{"formula": "plutonium(VI) oxide", "sg": "P2_1/m", "xc": "ML-DFT-HSE06", "electronic permittivity": 5.15}
{"formula": "SrTiAs2O8", "sg": "C2/m", "xc": "ML-DFT-r2SCAN", "electronic permittivity by r2SCAN": 3.55}
{"formula": "lanthanum yttrium oxide (La2YO6)", "sg": "P1", "xc": "ML-DFT-HSE06", "electronic permittivity": 3.90}
{"formula": "PbSnAs2O8", "sg": "C2/m", "xc": "ML-DFT-r2SCAN", "electronic permittivity": 3.57}
{"formula": "Be2ZnSi3N6", "sg": "Fdd2", "xc": "ML-DFT-r2SCAN", "electronic permittivity by r2SCAN": 4.48}
{"formula": "cesium scandium oxide (Cs6Sc8O15)", "sg": "C2/m", "xc": "ML-DFT-r2SCAN", "electronic permittivity": 3.61}
{"formula": "NbNaRbOF5", "sg": "Pna2_1", "xc": "ML-DFT-r2SCAN", "electronic permittivity": 2.15}
{"formula": "cesium potassium scandium fluoride (Cs2KSc3F12)", "sg": "R-3m", "xc": "ML-DFT-r2SCAN", "electronic permittivity": 2.17}
{"formula": "indium orthotantalate", "sg": "I4_1md", "xc": "ML-DFT-HSE06", "electronic permittivity": 4.34}
{"formula": "calcium beryllium phosphide (CaBe5P4)", "sg": "P6_3mc", "xc": "ML-DFT-HSE06", "electronic permittivity": 8.8}
{"formula": "Ge2As2O7", "sg": "P-1", "xc": "ML-DFT-r2SCAN", "electronic permittivity": 3.06}
{"formula": "Tb3Na3Si2S12", "sg": "R-3m", "xc": "ML-DFT-HSE06", "electronic permittivity": 4.59}
{"formula": "VOI", "sg": "Pmmn", "xc": "ML-DFT-r2SCAN", "electronic permittivity": 5.65}
{"formula": "antifluorite dipotassium telluride", "xc": "ML-DFT-HSE06", "electronic permittivity": 3.24}
{"formula": "Mn3KP3HO12", "sg": "C2/c", "xc": "ML-DFT-HSE06", "electronic permittivity": 2.73}
{"formula": "MgBe3O4", "sg": "P63mc", "xc": "ML-r²SCANh", "electronic permittivity": 2.84}
{"formula": "GaAg2BSe2S2", "sg": "R3", "xc": "ML-DFT-HSE06", "electronic permittivity": 6.35}
{"formula": "ZrF4", "sg": "I4/mmm", "xc": "ML-DFT-HSE06", "electronic permittivity": 2.50}
{"formula": "calcium molybdenum oxide (Ca3Mo2O9)", "sg": "R-3c", "xc": "ML-DFT-r2SCAN", "electronic permittivity": 4.05}
{"formula": "calcium metaplumbate", "sg": "C2/c", "xc": "ML-DFT-r2SCAN", "electronic permittivity": 4.75}
{"formula": "Mo2Sn8Ni4SeO15", "sg": "I4/m", "xc": "ML-r²SCAN+U and HSE06", "electronic permittivity": 6.51}
{"formula": "SrZnF4", "sg": "P3", "xc": "ML-PBEsol+U", "electronic permittivity": 2.36}
{"formula": "LaInO3", "sg": "Pmc21", "xc": "ML-DFT-r2SCAN", "electronic permittivity": 4.50}
{"formula": "manganese titanium nitride (MnTiN2)", "sg": "I-42d", "xc": "ML-DFT-r2SCAN", "electronic permittivity": 9.3}